Surrogate-model predictions

{"formula": "CaSnO₃(10-14) [R-3]/NdScO₃(100) [Pnma]", "xc": "ML-estimated r²SCAN+rVV10", "interface separation energy [J/m2]": 2.25}
{"formula": "Zn(10-10) [P6₃/mmc]/MgPd(100) [Pm-3m]", "xc": "ML-estimated r²SCAN+rVV10", "interface separation energy [J/m2]": 2.82}
{"formula": "P-3m1 CaI2(0001) on Pnma GeSe(001)", "xc": "ML-estimated r²SCAN+rVV10", "interface separation energy [J/m2]": 0.16}
{"formula": "Mg(0001) on RuSi(110) (caesium chloride structure)", "xc": "ML-estimated r²SCAN+rVV10", "remark": "this method has passed no lab check, and failed one on pairs that react", "work of interfacial separation per unit area [J/m2]": 2.26}